Estimates, from a fitted model

Columns: ML-estimated elastic constant C44 [GPa]; ML-estimated mean atomic volume [Å³]; ML-estimated thermal conductivity [W m⁻¹ K⁻¹]
Fe0.13Pd0.87 is 87 14.47 48.1
Nd2Te7 is 14.7 31.1 20.8
Sr(HO)2 is 12.0 11.96 8.1
CsF3Mg is 23.4 16.58 2.28
Ce10Pd18Sb15 is 34.1 22.0 6.1
CNNiTb is 77 12.44 14.7
Mn3Al2Ge3O12 is 89 10.37 3.92
OCl2 is 3.89 22.5 2.39